Machine-learning estimates, not calculations

crystal; symmetry; case; method; remark; result
WSe2; P63/mmc; interstitial bromine diffusion, bulk 2H, charge +3; estimated r2SCAN; -; migration energy 1.22 eV
c-silicon; -; substitutional Se paired with substitutional vanadium; surrogate HSE06; shallow levels aren't counted; (+/0) level relative to the valence band maximum 0.98 eV
4H-SiC; P63mc; Mg on Si's site next to Si on C's site; ML-HSE06; -; binding energy (positive if they attract) (Mg_Si(+1) + Si_C(+1) → Mg_Si–Si_C(+2)) 2.65 eV
wurtzite ZnO; -; interstitial Mn atoms carrying total charge +1; ML-predicted HSE06; -; migration barrier 1.01 eV
β-Ga2O3; -; one N atom in an interstitial position and one Ga atom in an interstitial position on neighbouring sites; surrogate HSE06; -; reaction energy gain for Ga_i(+3) + N_i(-1) → Ga_i–N_i(+2) 2.5 eV
wurtzite AlN; -; extra, interstitial lithium atom beside a Mn_Al substitution; ML-predicted HSE06; shallow levels aren't counted; CBM-referenced depth of ε(0/-1) 0.07 eV
HfO2; -; Fe interstitial in the 0 charge state, monoclinic; estimated r2SCAN; -; migration enthalpy 2.32 eV
bixbyite In2O3; -; lanthanum in place of one indium atom paired with a missing indium atom; surrogate HSE06; -; pair binding energy for a Fermi level at mid-gap 0.84 eV